Surrogate-model predictions

With ML-estimated r²SCAN+rVV10, we obtain for I4/mmm Pt2Si(101) on R-3m PtCoO2(01-12) a separation work of 1.76 J/m2.